Estimates, from a fitted model

For each compound: ML-estimated thermal conductivity [W/(m K)]; ML-estimated Young's modulus [GPa]
PdFeO2, 78 180
NbLuTe$_{4}$, 1.3 53
ScSbCo, 4.6 150
Nb$_{0.95}$V$_{0.05}$Si$_{2}$, 23 360
Ti$_{2}$SnTe$_{4}$, 0.9 61
Cd$_{2}$Sn, 38 43
Yb0.02Sc0.98BO3, 20 220
Hf$_{3}$Ag$_{3}$Si$_{4}$, 16 190
LiBiSe$_{2}$ [Fm$\bar{3}$m], 0.8 54
Cu$_{3}$NbS$_{3.88}$Se$_{0.12}$, 3.7 63
BaGeAl2Se6, 0.69 48
Ca4SmB3S10, 1.2 60
Cu$_{3}$CrAsO$_{7}$, 2.8 110
Ca$_{1.004}$Cd$_{0.1964}$Mg$_{0.7856}$Cr$_{0.011}$Mn$_{0.003}$C$_{2}$O$_{6}$, 4.7 110
NiSc$_{2}$S$_{4}$ [Fd$\bar{3}$m], 2.6 90
BaRh$_{2}$O$_{4}$, 4.5 110